Learned estimates of DFT results for real and hypothetical materials (not simulated directly).

crystal	symmetry	theory	remark	result
cubic ScPdNi₄	F-43m	ML-DFT-r2SCAN	-	Poisson's coefficient ν 0.293
trigonal Er₂NbFe	P-3m1	ML-DFT-r2SCAN	4f moments left out	Fermi-level spin polarization magnitude 0.4 %
monoclinic CaMgInCu₂	C2/m	ML-DFT-r2SCAN	-	total magnetic moment per atom 0.000 Bohr magnetons per atom
monoclinic Co₃SeS₂	Cc	ML-DFT-r2SCAN	-	θ_D (from mean phonon frequency) 400 K
tetragonal SrNi₂Ga₂	P4/nmm	ML-DFT-r2SCAN	-	energy width ΔE of the hyperbolic window 0.000 eV
tetragonal Zr₃AgFe₂	P4/mmm	ML-DFT-r2SCAN	-	CIELAB lightness L* 77.0
triclinic Sm₅MgIr₃O₁₆	P-1	ML-DFT-r2SCAN	-	density 8.69 g/cm^3
cubic BaPF₇	Pa-3	ML-r²SCAN0	-	density 4.16 g/cm^3